Neural-network predictions for known or invented materials:

| Compound | Space group | Case | Functional | Remark | Result |
|---|---|---|---|---|---|
| B3 Ce1 Cr1 | Cmcm, orthorhombic | - | ML-DFT (r2SCAN) | - | predicted electronic band gap 0.00 eV |
| bct Pa(110)/tetragonal TiAl(110) interface, lattice match 2 | - | - | ML-r2SCAN+rVV10 | this method failed a lab check | W<sub>sep</sub> 3.04 J m⁻² |
| B1 Pt4 Y1 | P2<sub>1</sub>/m, monoclinic | - | ML-DFT (r2SCAN) | - | predicted electronic band gap 0.00 eV |
| amorphous Ga<sub>37</sub>In<sub>20</sub>Se<sub>43</sub> | - | - | ML-r2SCAN+rVV10 | a learned potential made the glass | mass density ρ<sub>m</sub> 5.36 g/cc |
| monoclinic Ta<sub>2</sub>Se<sub>3</sub>(10-1)/tetragonal Si<sub>3</sub>Ge(112) [diamond structure (110)] interface | - | - | ML-r2SCAN+rVV10 | this method failed a lab check | W<sub>sep</sub> 0.70 J m⁻² |
| Ca14 S3 Sb2 Se10 Te2 | P2<sub>1</sub>/c, monoclinic | - | ML-r2SCAN+rVV10 | - | m<sub>h</sub>* 0.77 mₑ |
| H1 I1 Sn1 | P-3, trigonal | - | ML-r2SCAN+rVV10 | - | predicted electronic band gap 1.68 eV |
| rhombohedral Pt<sub>3</sub>Te<sub>4</sub>(0001)/β-BaO<sub>2</sub>H<sub>2</sub>(001) interface | - | - | ML-r2SCAN+rVV10 with HSE06 band edges | this method failed a lab check | n-type SBH 4.82 eV |
| Sn (elemental tin) | I4<sub>1</sub>/amd, tetragonal | isolated Cu impurity | ML-DFT (r2SCAN) | - | E<sub>sol</sub> relative to the pure solute element 0.75 eV |
| amorphous Ta0.5Tb0.5O1.71N0.19 on GaN | - | - | ML-r2SCAN with hybrid band edges | a learned potential made the glass; this method failed a lab check; 4f levels left out | CBO (Ta<sub>0.5</sub>Tb<sub>0.5</sub>O<sub>1.71</sub>N<sub>0.19</sub> relative to GaN) 1.38 eV |
| Al4 As2 Se3 | Cm, monoclinic | - | ML-r2SCAN+rVV10 | without LO-TO splitting | maximum zone-center phonon frequency (no LO-TO splitting) 434 cm⁻¹ |
| Cs3Rb5Te5S2 | P21 | - | ML-r2SCAN+rVV10 | - | m<sub>h</sub>* 4.0 mₑ |
| S1 Sb2 Tl2 | R-3m, rhombohedral | - | ML-r2SCAN+rVV10 | - | formation energy from the elements -0.20 eV atom⁻¹ |
| TaW2C4 | Immm | (112) surface | ML-DFT (r2SCAN) | - | work function 4.45 eV |
| Tl2Ti2O7 | P21 | - | ML-DFT (r2SCAN) | - | ion-clamped dielectric constant 6.61 |
| Ga4 In3 Sn2 | C2/c, monoclinic | - | ML-DFT (r2SCAN) | - | predicted electronic band gap 0.00 eV |
| Dy1 In2 O6 Sb1 | Pca2<sub>1</sub>, orthorhombic | - | ML-DFT (r2SCAN) | without LO-TO splitting | maximum zone-center phonon frequency (no LO-TO splitting) 666 cm⁻¹ |
| NiW/a-HfSiO<sub>4</sub> interface | - | - | ML-DFT (r2SCAN) | a learned potential made the glass | unrelaxed W<sub>ad</sub> 1.27 J m⁻² |
| Cs2 Cu1 F12 K2 Ni2 Zn1 | I-4m2, tetragonal | - | ML-DFT (r2SCAN) | - | predicted electronic band gap 1.04 eV |
| Cs1 Sc1 Se3 Sr1 | Cmcm, orthorhombic | neutral vacant Se site (VSe), selenium-rich environment | ML-r2SCAN+rVV10 | - | defect formation energy 4.58 eV |
| Cs2Li7Sb3 | R3m | - | ML-r2SCAN+rVV10 | - | electron effective mass m* 0.42 mₑ |
| B1 Ge3 Tl5 | Pbam, orthorhombic | - | ML-DFT (r2SCAN) | - | predicted electronic band gap 0.00 eV |
| Sr2PrInTe5 | Cmc21 | - | ML-hybrid DFT (HSE06) | 4f levels left out | predicted electronic band gap 1.38 eV |
| Cu2 S1 Se3 Si1 Sr1 | P1, triclinic | - | ML-r2SCAN+rVV10 | - | m<sub>h</sub>* 0.67 mₑ |
| Mo3 Ti4 V4 | C222, orthorhombic | - | ML-DFT (r2SCAN) | - | ω<sub>p</sub> 3.22 eV |
| amorphous 42.5Al<sub>2</sub>O<sub>3</sub>·15P<sub>2</sub>O<sub>5</sub>·25.2SiO<sub>2</sub>·17.3GeO<sub>2</sub> | - | - | ML-r2SCAN+rVV10 | a learned potential made the glass | mass density ρ<sub>m</sub> 2.90 g/cc |
| Ca5 Ir3 | P6<sub>3</sub>/mcm, hexagonal | - | ML-DFT (r2SCAN) | - | mean linear CTE at 300 K 13.4 10⁻⁶/K |
| K3BrCl2O9 | Pmm2 | - | ML-DFT (r2SCAN) | without LO-TO splitting | maximum zone-center phonon frequency (no LO-TO splitting) 1067 cm⁻¹ |
| Er1 K1 O2 | R-3m, rhombohedral | N on the O site (NO), at the chemical potential limit most favorable to the defect | ML-r2SCAN with HSE06 band edges | further charges may be stable | energy of defect formation with the Fermi level at the gap centre 1.83 eV |
| amorphous Si71Al25Sc4 oxide | - | - | ML-DFT (r2SCAN) | a learned potential made the glass | predicted bandgap energy with band tails included 4.60 eV |
| 4H-SiC covered by a-Ba<sub>0.9</sub>Sc<sub>0.1</sub>O<sub>1.05</sub> | - | - | ML-r2SCAN with hybrid band edges | a learned potential made the glass; this method failed a lab check | CBO (Ba<sub>0.9</sub>Sc<sub>0.1</sub>O<sub>1.05</sub> relative to 4H-SiC) -0.41 eV |
| ZnGa<sub>2</sub>O<sub>4</sub> (zinc gallium oxide) | Fd-3m, cubic | Li on the Zn site (LiZn) | ML-DD-RSH-CAM | further charges may be stable | (+1/0) defect level above the top of the valence band 1.24 eV |